| compound | space group | case | method | E$_{mig}$ [eV] |
|---|---|---|---|---|
| Mn$_{3}$BeZn$_{3}$Se$_{4}$S$_{3}$ | C2/c | vacancy-mediated Se self-diffusion, ion charge: -2, path: the easiest | ML-r²SCAN on a learned potential's paths | 1.3 |
| LaNiO3 | P21/m | Ni migration by the vacancy mechanism, charge: 3, path: the easiest | ML-HSE06 on a learned potential's paths | 1.9 |